an a-Al0.8Mg0.2O1.4/Ga2AsSb gate stack was studied in ML-r2SCAN with hybrid band edges (remark: a learned potential made the glass; this method failed a lab check), where its conduction band discontinuity ΔEc (positive if higher in Al0.8Mg0.2O1.4) equals 2.5 eV.